Surrogate-model predictions

At the ML-predicted r2SCAN+rVV10 level, CuCl (110) deposited on Sr2GeSe4 (010) shows a work of separation of 0.55 J/m².